None of the values below was calculated or measured; each is a machine-learned estimate of what the named method would yield. Some random noise has been added.

In the ML-predicted HSE06 description of O on Ge's site next to Se on Si's site in zinc-blende SiGe (F-43m, an ordered alloy), the pair binding energy for neutral defects (positive means attraction) is 2.1 eV.
According to ML-predicted r2SCAN, the minimum segregation energy (interface minus semiconductor interior, at the most favourable site) for the Er/Si(001) heterointerface hosting the Be-on-Si substitution (remark: an idealized interface) equals -1.9 eV.
For a system consisting of the $\mathrm{Ta_{i}}$–$\mathrm{Cu_{Si}}$ center in Si (silicon), the ML-predicted HSE06 binding energy E$_{b}$ (isolated defects minus complex) for neutral defects is 2.9 eV.
The predicted impurity-modified work of separation for CuAu(101) bonded to ZrO2(001) (tetragonal zirconia structure) with 6.2e14 S atoms per square centimetre in between (remark: not checked against measurements), using ML-predicted r2SCAN, is 0.08 J/m2.
With the ML-predicted HSE06 functional, the pairing energy for neutral defects (positive = bound) for Cl on O's site next to vanadium on Sc's site in cubic Sc2O3 (Ia-3) works out to -0.5 eV.
When Al on C's site next to Au on C's site in C (Fd-3m) is treated with ML-predicted HSE06, the E_bind (neutral pair from neutral constituents, positive if bound) is 3.60 eV.
Using ML-predicted r2SCAN, we find that the segregation energy for substitutional Bi on the Si site at an interface site in the Sn/SiGe(110) stack (remark: an idealized interface) is -1.3 eV.
Question: For P on Te's site next to interstitial Ti in ZnTe (F-43m), what is the E<sub>b</sub> (energy cost of separating the pair) for neutral defects in ML-predicted HSE06? Answer: 2.57 eV.
As for Au on Si's site next to Br on Si's site in zinc-blende SiGe (F-43m, an ordered alloy), the binding energy of the complex (> 0 is attractive) for neutral defects with ML-predicted HSE06 comes out at 1.3 eV.
With exchange and correlation described by ML-predicted r2SCAN, the interface segregation energy (lowest-energy interface site minus semiconductor bulk site) for the Ag_i defect at the interface of BaSi6 on Si(001) (remark: an idealized interface) is -2.5 eV.
Applied to yttrium replacing germanium complexed with magnesium replacing silicon in zinc-blende Si0.5Ge0.5 (ordered alloy phase), ML-predicted HSE06 gives the binding energy E_b (positive = bound) for neutral defects as 2.1 eV.
In the case of an added Ag atom on top of the layer immediately neighbouring Mn on the Mo sublattice in ML MoS2, the binding energy (neutral pair relative to its separate neutral parts, positive if bound) from ML-predicted HSE06 is 1.1 eV.
Note on the complex formed by the Ti interstitial and the H interstitial in B4 ZnO: binding energy Eb (neutral pair from neutral constituents, > 0 is attractive) with ML-predicted HSE06 is about 1.41 eV.
For the Nb_i defect attached to a vacancy with four As on neighbouring lattice sites in Ge (remark: all defects neutral), we find the ML-predicted HSE06 interstitial-to-cluster binding energy to be 1.8 eV.
Within ML-predicted r²SCAN+rVV10, the relaxed interfacial work of separation for Pd(001) in contact with MgO(110) (rock salt type) across an interface containing C at an areal density of 10.0 nm^-2 (remark: this method failed a lab check: a work of adhesion's change between two substrates) comes to 1.46 J/m2.
